Hi all, just a reminder that the ML-estimated band gap of SiAg2Sb2Se3S3 is 1.52 electron-volts.
For the model, ErZrO3 (Pnma, orthorhombic) gets an ML-estimated band gap of 3.0 eV.
Room-temperature ML-estimated E_g of Cs2Cd0.46Hg5.54S7: 1.51 eV
double perovskite La2MgZrO6 features an ML-estimated bandgap of 5.50 electron volts.